These calculated values have been blurred a little, so none is exact.

Density functional theory with approximate DFT (r2SCAN) puts the migration barrier (within the (0 0 1) plane) for interstitial calcium diffusion in 4H-silicon carbide (#186, q=+2) at about 2.73 eV.
Within the approximate r2SCAN+rVV10 approximation, the unrelaxed work of separation for monolayer MoSSe (S side down) on Mo(111) takes the value about 2.71 J/m².
Density functional theory with approximate hybrid DFT (HSE06) puts the binding energy (positive if they attract) (Fermi level at the conduction band's bottom) for As on Si's site next to interstitial F in 4H-SiC (P63mc) at 0.17 eV.
In the approximate hybrid DFT (HSE06) description of an indium–tellurium defect pair (In_Si–Te_Si) in silicon-I, the binding energy (positive if they attract) (In_Si(-1) + Te_Si(+2) → In_Si–Te_Si(+1)) is about 0.89 eV.
For the crystalline RuW/a-Al2O3 interface (remark: a learned potential made the glass), the approximate DFT (r2SCAN) unrelaxed work of separation is 2.13 J/m².
When C on O's site next to La on Zr's site in monoclinic ZrO2 (P21/c) (remark: the host may rearrange around C_O(+4)) is treated with approximate PBE0, the binding energy (positive if they attract) (C_O(+4) + La_Zr(-1) → C_O–La_Zr(+3)) is about 1.84 eV.
With approximate r2SCAN+rVV10 with HSE06 band edges, the valence offset (film less substrate) for a ZrSe3(001)/CdP2(100) junction is about -0.5 eV.
The short answer is that the approximate PBE0 transition level above valence band (+1/0) for an oxygen–oxygen defect pair (O_i–O_i) in alpha-aluminum oxide (#167) is 1.7 eV.
Next is the Ge/Si0.25Ge0.75(001) heterojunction with Br incorporated interstitially at the interface (0.79×10¹⁴ cm⁻²) (remark: the alloy is an ordered stand-in), where approximate DFT (r2SCAN) puts the segregation energy (from the interior of Si0.25Ge0.75) at 0.07 eV.
We report the approximate hybrid DFT (HSE06) metastable transition level above valence band (+3/+2) for N on O's site next to a vacancy of O in HfO2 (Pca21) (remark: a level of N_O–v_O may be missing) as about 2.11 eV.
Our approximate hybrid DFT (HSE06) estimate of the migration barrier (in all three dimensions) for interstitial ruthenium diffusion in anatase titanium dioxide (#141, q=+2) is 1.92 eV.
Within approximate hybrid DFT (HSE06), the binding energy (positive if they attract) (between neutral defects) for a selenium–nitrogen defect pair (Se_Si–N_i) in silicon-I comes to 1.2 eV.
For a beryllium–carbon defect pair (Be_B–C_N) in BN (boron nitride) (#216), the approximate hybrid DFT (HSE06) binding energy (positive if they attract) (between neutral defects) is about 1.86 eV.
We consider a hafnium–silicon defect pair (Hf_Si–Si_N) in beta-silicon nitride, for which the approximate DFT (r2SCAN) transition level above valence band (0/-1) is 3.10 eV.
The approximate DFT (r2SCAN) number for the lowest energy found relative to the nearest pair (charge -1, 3.56 Å apart) of Mg on C's site next to P on C's site in C (Fd-3m) is about -0.04 eV.
Our approximate DFT (r2SCAN) estimate of the upper bound on the migration barrier (in all three dimensions) for interstitial silver diffusion in polar orthorhombic hafnia (#29, q=0, unpaired electrons: 1) is 1.9 eV.
As for Bi incorporated on the N sublattice at the In0.25Ga0.75N-on-GaN(0001) interface (2.85×10¹⁴ cm⁻²), the partition energy (inside In0.25Ga0.75N less inside GaN) with approximate hybrid DFT (HSE06) comes out at about -0.71 eV.
